Surrogate-model predictions

1. In(110)/Ge(111) interface: surrogate r2SCAN+rVV10 (remark: this method failed a lab check: work of separation) work of separation 1.5 J/m²